Machine-learning estimates, not calculations

C15 LuIr2 (110)/orthorhombic Cr3C2 (001) by estimated r2SCAN+rVV10 → work of separation 4.67 J m-2
Pm-3m Sc3InN(110) on Fd-3m LaRu2(110) by estimated r2SCAN+rVV10 → work of separation 3.16 J m-2
Ni(111) on Si-ended Mo5Si3(110) (W5Si3 structure) by estimated r2SCAN+rVV10 (remark: this method has passed no lab check, and failed one on pairs that react) → work of separation 4.47 J m-2
orthorhombic NiGe (001)/cubic NiAl (110) by estimated r2SCAN+rVV10 → work of separation 2.44 J m-2
fluorite-type NiSi2 (111)/tetragonal Ta2Ni (110) by estimated r2SCAN+rVV10 → work of separation 4.51 J m-2
Fd-3m YIr2(111) on P63/mmc NbSe2(0001) by estimated r2SCAN+rVV10 → work of separation 2.4 J m-2
orthorhombic RuAs2 (010)/tetragonal GeO2 (101) by estimated r2SCAN+rVV10 → work of separation 0.74 J m-2
cubic Ir (100)/orthorhombic MgTi2O5 (001) by estimated r2SCAN+rVV10 (remark: this method failed a lab check: work of separation) → work of separation 1.48 J m-2
Im-3m K(111) on Fm-3m Mg2Ge(111) by estimated r2SCAN+rVV10 (remark: this method failed a lab check: work of separation) → work of separation 0.46 J m-2
Pm-3m Ti3AlN(110) on Fm-3m Ca(110) by estimated r2SCAN+rVV10 → work of separation 2.24 J m-2
trigonal Ta2C (01-11)/hexagonal Dy (0001) by estimated r2SCAN+rVV10 → work of separation 3.06 J m-2
cubic YPt3 (110)/cubic Ba2MgWO6 (110) by estimated r2SCAN+rVV10 (remark: this method failed a lab check: work of separation) → work of separation 1.82 J m-2
Fm-3m SnTe(110) on C2/m Al2O3(100) by estimated r2SCAN+rVV10 → work of separation 0.33 J m-2
cubic SrTl (111)/trigonal SiO2 (01-11) by estimated r2SCAN+rVV10 (remark: this method failed a lab check: work of separation) → work of separation 1.73 J m-2
cubic SrHg (100)/tetragonal HfO2 (100) by estimated r2SCAN+rVV10 (remark: this method failed a lab check: work of separation) → work of separation 1.19 J m-2
hexagonal Ti2AlC (0001)/orthorhombic ScGe (111) by estimated r2SCAN+rVV10 → work of separation 3.32 J m-2
β-W (110)/orthorhombic Co2Si (100) by estimated r2SCAN+rVV10 → work of separation 5.82 J m-2
tetragonal PaAs2 (001)/trigonal HfTe2 (0001) by estimated r2SCAN+rVV10 → work of separation 0.41 J m-2
I4/mcm Mo2B(001) on Pm-3m HfIr3(100) by estimated r2SCAN+rVV10 → work of separation 6.88 J m-2
baddeleyite-type ZrO2 (001) with a Pt3Sn (111) overlayer by estimated r2SCAN+rVV10 (remark: this method failed a lab check: a work of adhesion's change between two substrates) → work of separation 1.16 J m-2
Y2Si2O7 (110) with an Ag (001) overlayer by estimated r2SCAN+rVV10 (remark: this method failed a lab check: a work of adhesion's change between two substrates) → work of separation 0.74 J m-2
Fd-3m SrPd2(100) on P6/mmm ZrB2(11-20) by estimated r2SCAN+rVV10 → work of separation 3.04 J m-2
hexagonal Sr (10-11)/monoclinic Ni5Ge3 (110) by estimated r2SCAN+rVV10 → work of separation 2.14 J m-2
hexagonal Hf5Ge3 (10-10)/tetragonal CuInS2 (110) by estimated r2SCAN+rVV10 (remark: this method failed a lab check: work of separation) → work of separation 2.73 J m-2